{"formula": "Pt(111) [Fm-3m]/Hf(10-11) [P63/mmc] interface", "xc": "ML-r²SCAN+rVV10", "contact potential [eV]": 1.78}
{"formula": "RbCaF3(100) [Pm-3m]/BaO2(001) [I4/mmm] interface", "xc": "ML-r²SCAN+rVV10", "interface dipole [eV]": -0.60}
{"formula": "Zr3NbZn6FeSi3Ag2", "sg": "Cmmm, orthorhombic", "xc": "ML-r2SCAN", "log moment slope with log volume": 2.09}
{"formula": "LaPdCuSb2", "sg": "I-4m2", "xc": "ML-r2SCAN", "bulk over shear modulus": 4.29}
{"formula": "CaMgPt2Ga", "sg": "I-4m2, tetragonal", "xc": "ML-r2SCAN", "reflectance (650 nm) [%]": 58.2}
{"formula": "C4H6RhN3", "sg": "Pna21", "xc": "ML-r²SCAN+rVV10", "electron mass (along c) [m_e]": 2.63}
{"formula": "CuSr3Fe8", "sg": "R3m, rhombohedral", "xc": "ML-r2SCAN", "states at the Fermi level [per eV per atom]": 0.78}
{"formula": "ZnS2O6F2", "sg": "R-3", "xc": "ML-r²SCAN shifted to the HSE06 gap", "direct absorption at 589 nm [per μm]": 0.0}
{"formula": "Nb6Cu3Ag3Pd6W2", "sg": "P1", "xc": "ML-r2SCAN", "interband ε2 (1 eV)": 48.8}
{"formula": "SrSnGa2", "sg": "Cmcm, orthorhombic", "xc": "ML-r2SCAN", "permittivity at 633 nm (ε1)": -1.7}
{"formula": "Zn2SiO4", "sg": "Pbca", "case": "interstitial C", "xc": "ML-r²SCAN, against HSE06's band edges", "defect's deepest level, from the nearer band edge [eV]": 1.96}
{"formula": "KTlSbOF5", "sg": "C2/c, monoclinic", "xc": "ML-r²SCAN + spin-orbit coupling", "r2SCAN gap with the coupling [eV]": 4.20}
{"formula": "Ba4IrGa", "sg": "C2/c", "xc": "ML-r2SCAN", "interband ε2 (5 eV)": 3.92}
{"formula": "CaAl", "sg": "Pnma, orthorhombic", "xc": "ML-r2SCAN", "mean interband ε2 from 800 to 2500 nm": 28.6}
{"formula": "Cu2AgGe", "sg": "R-3m", "xc": "ML-r2SCAN", "elastic constant (C13) [GPa]": 84}
{"formula": "GaAlTeO6", "sg": "P42nm, tetragonal", "xc": "ML-r²SCAN+rVV10", "elastic constant (C13) [GPa]": 140}